Estimated by a model fitted to DFT

| compound | space group | system | functional | remark | result |
|---|---|---|---|---|---|
| β-silicon nitride | P6$_3$/m, hexagonal | C$_\text{N}$–Cr$_\text{i}$ | ML-HSE06 | - | binding energy (positive if they attract) (between neutral defects) 2.92 eV |
| ZnSe (zinc selenide) | F-43m, cubic | diffusion of the Nb$_\text{Zn}$-V$_\text{Zn}$ complex, zinc-blende, q=+1 | ML-r2SCAN | - | migration barrier 1.7 eV |
| AlAs (aluminum arsenide) | F-43m, cubic | Be$_\text{i}$ migration, zinc-blende, q=+2 | ML-HSE06 | - | migration barrier 0.57 eV |
| ordered In$_{0.5}$Ga$_{0.5}$As | P-4m2, tetragonal | Ti$_\text{i}$ migration, ordered zinc-blende, q=+1 | ML-r2SCAN | - | migration barrier 0.94 eV |
| Ir | Fm-3m | La migration by the vacancy mechanism, fcc, on Ir's site, paired with a vacancy of Ir | ML-predicted r2SCAN | - | migration barrier 2.83 eV |
| hexagonal boron nitride | - | N$_\text{B}$–W$_\text{B}$ | ML-estimated HSE06 | - | binding energy (positive if they attract) (N_B(+1) + W_B(+1) → N_B–W_B(+2)) 0.59 eV |
| Sc2O3 | Ia-3 | vanadium migration by the interstitial mechanism, bixbyite, charge +1 | ML-predicted r2SCAN | - | migration barrier 1.84 eV |
| β-gallium oxide | C2/m, monoclinic | Al$_\text{Ga}$–Mo$_\text{Ga}$ | ML-HSE06 | shallow levels aren't counted | transition level above valence band (+3/+2) 1.32 eV |
| ordered Hf$_{0.5}$Zr$_{0.5}$O$_2$ | Pc, monoclinic | Al$_\text{Hf}$–Li$_\text{i}$, compositionally ordered alloy | surrogate HSE06 | shallow levels aren't counted | transition level above valence band (+1/0) 0.73 eV |
| InGaZnO$_4$ (IGZO) | P2/m, monoclinic | Mg$_\text{Ga}$–S$_\text{O}$, compositionally ordered alloy | estimated HSE06 | - | binding energy (positive if they attract) (Fermi level at mid-gap) 0.21 eV |
| tetragonal strontium titanate | - | Fe$_\text{Ti}$–Mo$_\text{Ti}$ | ML-predicted HSE06 | shallow levels aren't counted | transition level above valence band (+1/0) 2.64 eV |
| GaAs (gallium arsenide) | F-43m, cubic | F$_\text{i}$ migration, zinc-blende, q=+1 | estimated r2SCAN | - | migration barrier 1.29 eV |
| monoclinic ZrO2 | P21/c | Ca on Zr's site next to Ni on Zr's site | estimated HSE06 | - | binding energy (positive if they attract) (between neutral defects) 0.99 eV |
| theta-Al2O3 | C2/m | La on Al's site next to interstitial H | ML-estimated HSE06 | - | binding energy (positive if they attract) (La_Al(+1) + H_i(+1) → La_Al–H_i(+2)) -0.09 eV |
| Si2N2O | Cmc21 | C on Si's site next to Se on N's site | ML-HSE06 | - | binding energy (positive if they attract) (between neutral defects) 2.1 eV |
| C | Fd-3m | interstitial C next to interstitial O | estimated HSE06 | - | binding energy (positive if they attract) (C_i(-1) + O_i(0) → C_i–O_i(-1)) 3.78 eV |